Surrogate-model predictions for possibly hypothetical materials (not simulated directly).

Calculations on Nb on Hf's site in HfO2 in Pbca (in the growth that favours it most) with ML-r2SCAN with HSE06 band edges (remark: further charges may be stable) yield a formation energy with the Fermi level at midgap of 0.36 eV.
Calculations on the InGeVS<sub>5</sub> (101) surface in P-1, #2 (from the bulk band edges) with ML-HSE yield an ionization potential of 6.49 eV.
With ML-r2SCAN+rVV10 with HSE06 band edges, we obtain for triclinic In<sub>4</sub>Sn<sub>3</sub>O<sub>12</sub>(001) covered by tetragonal Mo<sub>5</sub>Si<sub>3</sub>(110) (remark: this method failed a lab check) a Φ<sub>Bn</sub> of -0.53 eV.
With an ML model of a learned potential, we obtain for amorphous GeYLaO<sub>x</sub>N<sub>y</sub> (Ge:Y:La = 49:46:5, O:N = 85:15) a mass density of 4.72 g/cm3.
Calculations on the Y<sub>3</sub>Cu<sub>2</sub>Au (100) surface in P4/mmm, #123 with ML-r²SCAN yield an E<sub>vac</sub> − E<sub>F</sub> of 3.79 eV.
Calculations on the Hf<sub>2</sub>Si/H-terminated diamond(001) metal-semiconductor junction with ML-r2SCAN with HSE06 band edges (remark: this method failed a lab check) yield a Φ<sub>Bn</sub> of 4.75 eV.
With ML-r2SCAN+rVV10, we obtain for a dilute Sc impurity in elemental antimony in R-3m, #166 a solution energy relative to the elemental solute of -0.68 eV.
With ML-r2SCAN+rVV10, we obtain for RaBa(O2)2 in C2/m a heat of formation of -2.10 eV atom⁻¹.
With ML-r2SCAN+rVV10, we obtain for amorphous SiAlBO<sub>x</sub>N<sub>y</sub> (Si:Al:B = 74:15:11, O:N = 53:47) (remark: a learned potential made the glass) a mass density of 2.69 g/cm3.
With ML-r²SCAN, we obtain for the VZn<sub>3</sub>/ZnS(110) metal-semiconductor junction an areal energy density of the interface of 1.06 J m⁻².
Calculations on amorphous SiAlO<sub>x</sub>N<sub>y</sub> (Si:Al = 62:38, O:N = 67:33) with ML-r²SCAN (remark: a learned potential made the glass) yield a formation energy per atom (ΔE<sub>f</sub>) of -2.29 eV atom⁻¹.
Calculations on the amorphous HfO<sub>2</sub>/NiSr interface with ML-r²SCAN (remark: a learned potential made the glass) yield an unrelaxed interfacial separation energy per unit area of 2.30 J m⁻².
With ML-r2SCAN+rVV10, we obtain for amorphous Si<sub>0.94</sub>Nb<sub>0.06</sub>O<sub>2.03</sub> (remark: a learned potential made the glass) a mass density of 2.33 g/cm3.
Calculations on TiPb on amorphous SiO2 with ML-r²SCAN (remark: a learned potential made the glass) yield an unrelaxed interfacial separation energy per unit area of 0.17 J m⁻².
With ML-r²SCAN, we obtain for the amorphous Al<sub>2</sub>O<sub>3</sub>/crystalline Ta<sub>3</sub>ScN<sub>4</sub> interface, with 4.5 O/nm² at the interface (remark: a learned potential made the glass) an unrelaxed interfacial separation energy per unit area of 4.26 J m⁻².
With ML-HSE, we obtain for a native F interstitial in Ca<sub>2</sub>Zn<sub>3</sub>F<sub>10</sub> in C2/m, #12 (remark: further charges may be stable) an ε(+1/0) − E<sub>v</sub> of 0.29 eV.
With ML-HSE, we obtain for amorphous Al<sub>0.14</sub>As<sub>0.09</sub>Sb<sub>0.77</sub> (remark: a learned potential made the glass) an estimated energy gap excluding band tails of 1.42 eV.
Calculations on La2Tc2O7 in Fd-3m (at 300 K) with ML-r²SCAN yield an isotopically pure lattice thermal conductivity of 4.8 W/(m·K).
With ML-r²SCAN, we obtain for Si and Sc on each other's sites in Pu3Sc3Si5 in Pnma (charge: 0) a defect formation energy E<sub>form</sub> of a closely spaced antisite pair of 2.73 eV.
Calculations on InZr<sub>14</sub>Bi in Amm2, #38 with ML-r²SCAN yield an estimated E<sub>g</sub> of 0.00 eV.
Calculations on CsPrCdS3 in Cmcm with ML-r²SCAN yield a static dielectric constant ε<sub>0</sub> of 11.6.
Calculations on amorphous P<sub>0.47</sub>Hf<sub>0.35</sub>Zr<sub>0.09</sub>Bi<sub>0.09</sub>O<sub>2.19</sub> with ML-r²SCAN (remark: a learned potential made the glass) yield a static relative permittivity of 10.1.
Calculations on a neutral missing Se atom in Bi<sub>4</sub>PSe<sub>7</sub> in P-3m1, #164 (Se-rich limit) with ML-r2SCAN+rVV10 yield a formation energy of 0.79 eV.
With an ML model of a learned potential, we obtain for amorphous S67Y31La2 oxynitride with 28% N a mass density of 3.90 g/cm3.
Calculations on Cs<sub>3</sub>PbF<sub>7</sub> in P4/mbm, #127 with ML-r²SCAN (remark: without LO-TO splitting) yield a highest-frequency Γ mode without LO–TO splitting of 524 cm-1.
With ML-r2SCAN+rVV10 with HSE06 band edges, we obtain for Mo(110) on SiC(110) (zinc blende structure) a Φ<sub>Bn</sub> of 0.55 eV.
Calculations on an amorphous SiO<sub>2</sub>/HfO<sub>2</sub> gate stack with 3.6×10¹⁴ cations/cm² in its 50% Ba–50% Ta oxide dipole layer with ML-r²SCAN (remark: a learned potential made the glass; this method failed a lab check; the HfO2 is largely crystalline) yield a threshold voltage shift ΔV<sub>th</sub> of -0.784 V.
With an ML model of a learned potential, we obtain for amorphous Si<sub>0.95</sub>Y<sub>0.05</sub>O<sub>1.975</sub> a mass density of 2.30 g/cm3.
Calculations on the Ca<sub>0.5</sub>Pb<sub>0.5</sub>HfO<sub>3</sub>/Sr<sub>0.5</sub>Pb<sub>0.5</sub>SnO<sub>3</sub> interface grown on SrHfO<sub>3</sub>(001) with an ML model of a dielectric-dependent hybrid + spin-orbit coupling (remark: this method failed a lab check) yield a valence band step from Sr<sub>0.5</sub>Pb<sub>0.5</sub>SnO<sub>3</sub> to Ca<sub>0.5</sub>Pb<sub>0.5</sub>HfO<sub>3</sub> of 0.59 eV.
Calculations on OsW on amorphous ZrO2 with ML-r²SCAN (remark: a learned potential made the glass) yield an unrelaxed interfacial separation energy per unit area of 3.04 J m⁻².
With ML-r²SCAN, we obtain for LiGaWMoO8 in P2 an ion-clamped dielectric constant (r²SCAN) of 4.89.
Calculations on HfCd3Si28Ru32 in P-43m with ML-GGA-PBEsol yield a G-modulus of 111 GPa.